Estimates, from a fitted model

# ML-estimated longitudinal velocity [km·s⁻¹]; ML-estimated bulk modulus [GPa]; ML-estimated volume per atom [Å³]; ML-estimated θ_D [K]
CdCuO4, 4.99 97 12.0 354
monoclinic SrH4SO6 (No. 15), 4.68 41.1 10.7 343
triclinic SnH16Se3O7 (No. 2), 3.41 16.2 11.2 259
Tm2OSe2, 4.08 87 21 252
Mg2.99Y0.01Sb0.65Bi1.35 (P-3m1), 3.34 40.1 27 185
Ta2AlZr0.67N0.33, 5.2 194 16.7 311
Ba0.92Ni4Sb2.78Sn9.22, 4.14 83 23 254
Ce4Ni3, 2.97 42.8 23 157